Estimated by a model fitted to DFT

Formula  Symmetry  System  Functional  Remark  Result
bromellite (BeO)  -  C on Be's site next to Hf on Be's site  ML-estimated HSE06  -  complex binding energy, C_Be(0) + Hf_Be(+2) → C_Be–Hf_Be(+2) 1.15 eV
cubic Sc2O3  Ia-3  nearest-neighbour configuration of a single K interstitial and the Zr-on-Sc substitution  surrogate HSE06  shallow levels aren't counted  transition level above valence band (+2/0) 4.82 eV
BN  F-43m  I on interstitial sites carrying total charge +3, zinc-blende  estimated r2SCAN  -  long-range migration barrier 3.87 eV
α-Al2O3  R-3c  Br_O-C_i complex  ML-estimated HSE06  shallow levels aren't counted  transition level for +1/0 relative to the VBM 4.64 eV
MgO  Fm-3m  La at a site normally held by Mg next to interstitial C  ML-HSE06  shallow levels aren't counted  location of ε(0/-1) above the valence band edge 4.76 eV
cubic BAs  -  complex of a S_As substitution and interstitial Mn  ML-predicted HSE06  -  complex binding energy for total charge -1 0.96 eV
SiO2  P3221  interstitial Hf diffusion, α-quartz, charge 0  surrogate HSE06  -  migration barrier 1.34 eV
ZrSiO4  I41/amd  Al in interstitial configuration, q = +1, zircon-type  ML-estimated r2SCAN  -  energy barrier for diffusion (excluding formation) 1.38 eV
InGaZnO4  P2/m  Sb_Ga-Sc_Ga complex, an ordered alloy  ML-predicted HSE06  -  complex binding energy, Sb_Ga(+2) + Sc_Ga(0) → Sb_Ga–Sc_Ga(+2) 0.07 eV
Si2N2O  Cmc21  Fe on Si's site next to Ti on Si's site  ML-estimated HSE06  -  stabilization energy of the pair in Fe_Si(0) + Ti_Si(0) → Fe_Si–Ti_Si(0) 0.33 eV
4H-SiC  -  Mg on Si's site next to interstitial N  ML-predicted HSE06  shallow levels aren't counted  -1/-2 transition level relative to the CBM (downward) 0.71 eV
wurtzite AlN  -  As occupying one N site and Nb on the Al sublattice on neighbouring sites  ML-predicted HSE06  -  charge-neutral pair binding energy 0.72 eV
rutile SnO2  -  C_Sn-V_O pair  ML-estimated HSE06  -  binding energy (positive if they attract) (C_Sn(+1) + v_O(+2) → C_Sn–v_O(+3)) 1.15 eV
La2O3  -  +2 state of Zr_int, hexagonal  surrogate HSE06  -  diffusion barrier 1.7 eV
α-quartz GeO2  P3121  Ga on the Ge site paired with a Hf atom occupying a Ge site  ML-estimated HSE06  -  energy released by the reaction Ga_Ge(0) + Hf_Ge(0) → Ga_Ge–Hf_Ge(0) 0.34 eV
β-Si3N4  -  Be_Si-H_i pair  ML-HSE06  shallow levels aren't counted  ε(-1/-3) above the valence band maximum 5.03 eV
wurtzite GaN  -  C on Ga's site next to interstitial Cl  surrogate HSE06  shallow levels aren't counted  E(+2/+1) − E_VBM 1.66 eV
SnO  -  Mo on interstitial sites in charge state +3, tetragonal  estimated r2SCAN  -  hopping barrier for long-range diffusion 1.28 eV
monoclinic HfO2  -  Ag_Hf-Na_Hf complex  ML-HSE06  -  binding energy (positive if they attract) (Ag_Hf(0) + Na_Hf(-1) → Ag_Hf–Na_Hf(-1)) 1.12 eV
zinc-blende ZnTe  -  interstitial C next to interstitial H  ML-estimated HSE06  -  complex binding energy with E_F at the valence band's top 0.45 eV
Hf0.5Zr0.5O2 in hafnia's polar orthorhombic form, with Hf and Zr in alternate (001) planes  -  nearest-neighbour pair of a single Mg atom replacing Hf and the Zn_Zr substitutional defect  surrogate HSE06  shallow levels aren't counted  -1/-2 level, VBM-referenced 1.38 eV
β-Ga2O3  C2/m  N on O's site next to Sc on Ga's site  surrogate HSE06  -  association energy for N_O(+1) + Sc_Ga(0) → N_O–Sc_Ga(+1) -0.24 eV
bixbyite In2O3  Ia-3  Si_In-N_i complex  ML-HSE06  shallow levels aren't counted  position of the +2/+1 level above the VBM 1.78 eV
rhombohedral LaAlO3  R-3c  As on La's site next to Si on Al's site  surrogate HSE06  shallow levels aren't counted  E(-1/-3) − E_VBM 4.79 eV